compound  space group  theory  filled surface states above valence top [eV]
BeMnF4(100) surface  Cmc21  ML-r2SCAN+U  0.213